These calculated values have been blurred a little, so none is exact.

For reference, the approximate r2SCAN migration barrier (in all three dimensions) for Pt migration by the interstitial mechanism in ZnSe (F-43m, zinc-blende, charge 0) is 0.29 eV.
The entry for the N_O–H_i pair in hexagonal lanthanum(III) oxide (remark: the host may rearrange around N_O–H_i(+6); N_O–H_i(+6) may not be converged; the host may rearrange around N_O(+5); N_O(+5) may not be converged) records the approximate HSE06 binding energy (positive if they attract) (N_O(+5) + H_i(+1) → N_O–H_i(+6)) as about -0.67 eV.
Based on approximate HSE06, the binding energy (positive if they attract) (between neutral defects) for the Re_Mo–Se_S pair in 2H-molybdenum(IV) sulfide (remark: the donor level of Re_Mo is probably too deep) is estimated at about 0.2 eV.
Note on S in place of As or P at the interface of In0.5Al0.5As on InP(001) (1.43×10¹⁴ per cm²): segregation energy (from the interior of InP) with approximate HSE06 is about -0.1 eV.
Turning to the N_O–N_O pair in hexagonal lanthanum(III) oxide (P-3m1) (remark: a level of N_O–N_O may be missing), the approximate HSE06 metastable transition level above valence band (-1/-2) amounts to about 2.42 eV.
The approximate HSE06 data give the binding energy (positive if they attract) (between neutral defects) for the O_As–Si_As pair in gallium(III) arsenide (GaAs) as 1.31 eV.
Turning to Cl solute in Ta at 900 K, the approximate r2SCAN free energy of segregation to grain boundaries amounts to -3.33 eV.
For the N_O–Cu_i pair in monoclinic hafnium dioxide, the approximate HSE06 binding energy (positive if they attract) (between neutral defects) is about 4.54 eV.
In approximate r2SCAN, the upper bound on the migration barrier (within the (2 0 -1) plane) associated with interstitial lithium (Li_i) diffusion in monoclinic aluminium oxide (Al2O3) (C2/m, θ-phase, q=+1) is about 1.36 eV.
If you need the transition level above valence band (+1/0) for C on Al's site next to a vacancy of Al in α-Al2O3 (R-3c), approximate PBE0 gives 1.8 eV.
In approximate HSE06, the binding energy (positive if they attract) (between neutral defects) associated with S on O's site next to Si on Hf's site in monoclinic HfO2 (P21/c) (remark: a level of S_O–Si_Hf may be missing) is about 2.4 eV.
The segregation energy (from the interior of GaAs) obtained with approximate HSE06 for Si substituting for Al or Ga at the AlAs/GaAs(001) interface (1.56×10¹⁴ atoms/cm²) is about 0.0 eV.
If approximate r2SCAN is used for substitutional B on the Al, Ga or In site at the In0.5Al0.5P/In0.5Ga0.5P(001) heterointerface (1.55×10¹⁴ atoms/cm²), the resulting partition energy (inside In0.5Al0.5P less inside In0.5Ga0.5P) is 0.02 eV.
According to approximate r2SCAN, the migration barrier (within the (0 0 1) plane) for interstitial beryllium (Be_i) diffusion in tetragonal ordered In0.5Ga0.5As (P-4m2, ordered zinc-blende, q=+2) equals about 1.2 eV.
The metastable transition level below conduction band (-1/-2) obtained with approximate HSE06 for the F_O–V_Y pair in bixbyite yttrium(III) oxide is 4.08 eV.
